Compound & Symmetry & Functional & Spacing of the two lowest CBs [eV] \\
\hline
lanthanum lutetium gallium oxide (La9Lu2GaO18) & R-3, No. 148 & ML-r²SCAN+rVV10 & 0.41 \\
CaAlSnH & P3m1 & ML-r2SCAN & 1.08 \\
ordered LiGa0.5Al0.5O2 & Pmn21, No. 31 & ML-r2SCAN & 2.28 \\
SrHfV2O8 & Cc & ML-r2SCAN & 0.11 \\
BaSrCa3Sn3Te8 & P-1, No. 2 & ML-r2SCAN & 0.15 \\
Rb5Te2Cl & I4/mcm, No. 140 & ML-r²SCAN+rVV10 & 0.84 \\
sodium mercury fluoride (Na6HgF8) & Fm-3m, No. 225 & ML-r2SCAN & 4.44 \\
potassium calcium gallium phosphide (K3Ca3GaP4) & P63mc, No. 186 & ML-r²SCAN+rVV10 & 0.66 \\